Approximate values from a learned model (not calculations)

Q: What does ML-r²SCAN+rVV10 give for MoSSe monolayer (S side down)/ZrC (100)?
A: The rigid work of separation is 0.64 J m-2.

Task: estimate the ML-r2SCAN result for the interface between crystalline Pt3Fe and a-HfO2 (remark: a learned potential made the glass; this method failed a lab check).
Answer: effective work function of the metal on the dielectric 5.12 eV

Q: What does ML-r²SCAN+rVV10 with HSE06 band edges give for monolayer PtTe2 on Zn(0001) (remark: this method failed a lab check)?
A: The electron barrier height is 0.60 eV.

Q: What does ML-r²SCAN+rVV10 with HSE06 band edges give for the cubic RhSi (100)/tetragonal Rb2CaH4 (001) contact (remark: this method failed a lab check)?
A: The electron barrier height is 1.26 eV.

Q: What does ML-r2SCAN give for a solid solution of tellurium in titanium at a temperature of 450 K?
A: The GB segregation free energy is -0.47 eV.

Q: What does ML-r2SCAN give for a-Si42B9N10H39 (at.%, 1.956 g/cc) (remark: a learned potential made the glass)?
A: The DC dielectric constant is 9.9.

Q: What does ML-r2SCAN give for AlIrY2H12 (P-1)?
A: The electron band mass is 0.82 mₑ.

Q: What does ML-HSE06 + spin-orbit coupling give for the junction between AlP and AlAs0.75P0.25, strained to InP (001) (remark: this method failed a lab check)?
A: The barrier height for holes going from AlP to AlAs0.75P0.25 is -0.18 eV.

Task: estimate the ML-r²SCAN+rVV10 result for monoclinic NbSe3 (10-1) covered by orthorhombic BiTi8O7 (010) (remark: this method failed a lab check).
Answer: work of separation 1.06 J m-2

Q: What does ML-r²SCAN+rVV10 give for the (021) URb2Si4O12 surface (P-1)?
A: The ionisation energy is 5.98 eV.

Q: What does ML-r2SCAN give for the (2-10) Rh10Ta4Pa7N2 surface (P1)?
A: The surface energy is 1.88 J m-2.

Q: What does ML-HSE06 + spin-orbit coupling give for the junction between Zn0.9375Cd0.0625S0.375Se0.625 and In0.0625Al0.9375As, strained to Ge (001) (remark: this method failed a lab check)?
A: The barrier height for electrons going from Zn0.9375Cd0.0625S0.375Se0.625 to In0.0625Al0.9375As is 0.22 eV.

Task: estimate the ML-r²SCAN+U result for W3RhYO12 (R-3).
Answer: K_0 22.9 GPa

Task: estimate the ML-r²SCAN+rVV10 result for amorphous Al77Cu23 at 2.661 g/cm³ (remark: a learned potential made the glass).
Answer: Young modulus 130 GPa

Task: estimate the ML-r2SCAN result for amorphous 48La2O3·37.4WO3·14.6Nb2O5 (remark: a learned potential made the glass).
Answer: DC dielectric constant 19.9

Task: estimate the ML-r²SCAN+rVV10 with HSE06 band edges result for Pnma CaTiO3(100) on P3121 AlAsO4(01-12), fit 2.
Answer: barrier height for holes going from CaTiO3 to AlAsO4 1.25 eV

Task: estimate the ML-r2SCAN result for La8Al7GaAg24 (I4mm).
Answer: estimated VBM–CBM gap 0.00 eV

Q: What does ML-HSE06 + spin-orbit coupling give for the junction between GaP and AlP0.9375Sb0.0625, strained to In0.5Al0.5As0.0625P0.9375 (001) (remark: this method failed a lab check)?
A: The barrier height for electrons going from GaP to AlP0.9375Sb0.0625 is -0.28 eV.

Q: What does ML-r2SCAN give for the (11-1) surface of PdPtTe3 (P21/m)?
A: The work function φ is 4.87 eV.

Task: estimate the ML-r²SCAN+rVV10 with HSE06 band edges result for the hexagonal MoSe2 (0001)/tetragonal CuInS2 (110) interface.
Answer: barrier height for holes going from MoSe2 to CuInS2 0.26 eV

Task: estimate the ML-r2SCAN result for SnIn3Ba3 (C2/m).
Answer: formation enthalpy -0.62 eV per atom

Task: estimate the ML-r²SCAN with HSE06 band edges result for interstitial H in MgCN2 (R-3m) (in the growth that favours it most) (remark: further charges may be stable).
Answer: formation energy ΔE_f with the Fermi level at the center of the bandgap 2.55 eV

Q: What does ML-r2SCAN give for Ni and S on each other's sites in Ni15S32 (R-3) (charge: 0)?
A: The energy cost of swapping two nearby atoms is 2.76 eV.

Q: What does ML-r2SCAN give for the (111) Tl2LaSr surface (P4/mmm)?
A: The work function φ is 3.09 eV.

Task: estimate the ML-r2SCAN result for amorphous As91Mg9 oxide (remark: a learned potential made the glass).
Answer: estimated band gap (tail states included) 3.16 eV

Q: What does ML-r²SCAN+rVV10 on a learned potential's paths give for interstitial Cu diffusion in AuCu7 (Fm-3m) (path: the easiest)?
A: The activation barrier for hopping is 0.12 eV.

Q: What does ML-r2SCAN give for amorphous Zr54Sr37Sc9 oxynitride with 20% N (remark: a learned potential made the glass)?
A: The DC dielectric constant is 18.8.

Task: estimate the ML-r2SCAN result for Al84Zn16 metallic glass (remark: a learned potential made the glass).
Answer: energy of formation ΔE_f 0.01 eV per atom

Q: What does ML-r2SCAN give for Ag as a dilute alloying solute in Mn (Im-3m)?
A: The enthalpy of solution from the pure element is 0.66 eV.

Q: What does ML-r2SCAN give for the (110) Zn2PdTa5 surface (P-4m2)?
A: The work function φ is 4.19 eV.

Task: estimate the ML-r2SCAN result for VP on GaSb(110).
Answer: γ_int 1.44 J m-2

Task: estimate the ML-r2SCAN result for AlB12C6N10 (Pmm2).
Answer: modulus of rigidity 92 GPa